Approximate values from a learned model for materials that may not exist (not calculations):

| Compound | Theory | Remark | Formation energy [eV/atom] |
|---|---|---|---|
| amorphous Ge21Cu10Te69 | ML-r2SCAN+D3 | a learned potential made the glass | 0.0 |
| amorphous Te58Sc28Si14 oxide | ML-r²SCAN | a learned potential made the glass | -2.2 |
| glassy S53Ga32Sb15 | ML-r2SCAN+D3 | a learned potential made the glass | -0.5 |
| glassy As38Ge26Se23Te13 | ML-r2SCAN+D3 | a learned potential made the glass | 0.0 |